Learned estimates of DFT results for known or invented materials (not first-principles results)

Formula; Space group; Theory; h⁺ polaron binding energy [meV]
FeSbSe; P21/c; ML-r²SCAN; 11.7